Estimates, from a fitted model

# ML-estimated energy gap [electron volts]; ML-estimated volume per atom [Å³]; ML-estimated modulus of compression [GPa]
RbClO2 is 3.34 19.89 19
As1.16Ba2S5Sb0.84 is 1.93 27.6 30
Sc2ZnO4 is 5.06 11.83 170
ZnSe0.9Te0.1 is 2.44 23.2 64
Cr3SiSe6 is 1.01 20.8 52
CsPbI0.5Br2.5 is 2.28 39.9 14
B2Cu3Ag3S7 is 1.97 17.43 72
Rb2SnBr5.75I0.25 is 2.57 34.7 12